Surrogate-model predictions for real and hypothetical materials (not simulated directly)

compound & space group & theory & electronic DOS at the Fermi energy [per eV per atom] \\
\hline
ScCu3Mg2 & P63/mmc & ML-DFT-r2SCAN & 0.534 \\
Al6Te2Se & C2/m & ML-r2SCAN+rVV10 & 0.262 \\